# ML estimates for possibly hypothetical materials (not first-principles results)

the sodium bromide (100) [Fm-3m]/cobalt monosilicide (110) [P2_13] interface was studied in ML-r²SCAN+rVV10 (remark: this method failed a lab check), where its work of separation (WoS) equals 0.37 J/m^2. the lanthanum nitride (100) [Fm-3m]/zirconia(110) [P2_1/c] interface was studied in ML-r²SCAN+rVV10 (remark: this method failed a lab check), where its work of separation (WoS) equals 1.51 J/m^2. Within ML-r²SCAN+rVV10, I4/mmm TiAl3(101) on Pmc21 AlGaN2(100) [wurtzite (11-20)], fit 3 (remark: this method failed a lab check) is found to have a work of separation (WoS) of 2.65 J/m^2. Within ML-r²SCAN+rVV10, the rhodium(111) [Fm-3m]/Ge2As2Te5(0001) [P-3m1] interface (remark: this method failed a lab check) is found to have a work of separation (WoS) of 2.03 J/m^2. Within ML-r²SCAN+rVV10, the CaGeN2(001) [I-42d]/magnesium bromide (0001) [P-3m1] interface (remark: this method failed a lab check) is found to have a work of separation (WoS) of 0.23 J/m^2. the tantalum hemicarbide (01-11) [P-3m1]/RbHgF3(110) [Pm-3m] interface was studied in ML-r²SCAN+rVV10 (remark: this method failed a lab check), where its work of separation (WoS) equals 3.06 J/m^2. the indium(101) [I4/mmm]/dinickel silicide (100) [Pnma] interface was studied in ML-r²SCAN+rVV10 (remark: this method failed a lab check), where its work of separation (WoS) equals 2.58 J/m^2. Within ML-r²SCAN+rVV10, Pnma ZrPtGe(100) on P4/nmm Ba2OTe(001) (remark: this method failed a lab check) is found to have a work of separation (WoS) of 1.18 J/m^2.